Output of a DFT surrogate for known or invented materials:

We ran ML-r²SCAN+rVV10 with HSE06 band edges on a film of Ta2C(10-10) (P-3m1) on AlInN2(010) (Pmc21) [wurtzite (10-10)] (remark: this method failed a lab check) and found that its Schottky barrier to the conduction band is 0.38 eV.
We ran ML-r²SCAN+rVV10 with HSE06 band edges on P21/m MoTe2(001) on P21/m ZrSe3(001) (remark: this method failed a lab check) and found that its Schottky barrier to the conduction band is 0.29 eV.
We ran ML-r²SCAN+rVV10 with HSE06 band edges on I-4 Ti3Ge(110) on Cm ScAl3N4(010) [wurtzite (11-20)] (remark: this method failed a lab check) and found that its Schottky barrier to the conduction band is 1.92 eV.
When a film of TiW(111) (Fd-3m) [bcc (111)] on La2O3(0001) (P-3m1), coincidence cell 3 is calculated with ML-r²SCAN+rVV10 with HSE06 band edges (remark: this method failed a lab check), the Schottky barrier to the conduction band is 1.31 eV.
When Im-3m Nb(110) on Pnma MoO3(100) is calculated with ML-r²SCAN+rVV10 with HSE06 band edges (remark: this method failed a lab check), the Schottky barrier to the conduction band is 0.15 eV.
We ran ML-r²SCAN+rVV10 with HSE06 band edges on a film of Cr2AlC(0001) (P63/mmc) on FeF2(001) (P42/mnm) (remark: this method failed a lab check) and found that its Schottky barrier to the conduction band is 2.04 eV.
We ran ML-r²SCAN+rVV10 with HSE06 band edges on a film of Ag(100) (Fm-3m) on NaYS2(10-14) (R-3m) (remark: this method failed a lab check) and found that its Schottky barrier to the conduction band is 0.74 eV.
We ran ML-r²SCAN+rVV10 with HSE06 band edges on a film of Ta2C(01-11) (P-3m1) on Pb2ZrTiO6(100) (I4mm) [perovskite (110)] (remark: this method failed a lab check) and found that its Schottky barrier to the conduction band is 0.68 eV.
We ran ML-r²SCAN+rVV10 with HSE06 band edges on a film of TaC(100) (Fm-3m) on YVO4(100) (I41/amd) (remark: this method failed a lab check) and found that its Schottky barrier to the conduction band is 0.31 eV.
We ran ML-r²SCAN+rVV10 with HSE06 band edges on a film of AuSn4(001) (Ccce) on SrAu2As4(011) (Fddd) (remark: this method failed a lab check) and found that its Schottky barrier to the conduction band is 0.45 eV.
We ran ML-r²SCAN+rVV10 with HSE06 band edges on a film of Cu(110) (Fm-3m) on SnO2(101) (P42/mnm), coincidence cell 2 (remark: this method failed a lab check) and found that its Schottky barrier to the conduction band is 0.01 eV.
We ran ML-r²SCAN+rVV10 with HSE06 band edges on P6/mmm YCo5(11-21) on F-43m BN(110) (remark: this method failed a lab check) and found that its Schottky barrier to the conduction band is 2.96 eV.
We ran ML-r²SCAN+rVV10 with HSE06 band edges on a film of Zr(0001) (P63/mmc) on LaAlO3(0001) (R-3c) (remark: this method failed a lab check) and found that its Schottky barrier to the conduction band is 0.95 eV.
When Fm-3m Au(111) on Pbcn MgNb2O6(100) is calculated with ML-r²SCAN+rVV10 with HSE06 band edges (remark: this method failed a lab check), the Schottky barrier to the conduction band is 3.09 eV.
When a film of MoO2(100) (P42/mnm) on TaRuSb(110) (F-43m) is calculated with ML-r²SCAN+rVV10 with HSE06 band edges (remark: this method failed a lab check), the Schottky barrier to the conduction band is 0.72 eV.
When a film of TmAu(110) (Pm-3m) on NaBr(100) (Fm-3m) is calculated with ML-r²SCAN+rVV10 with HSE06 band edges (remark: this method failed a lab check; 4f levels left out), the Schottky barrier to the conduction band is 0.92 eV.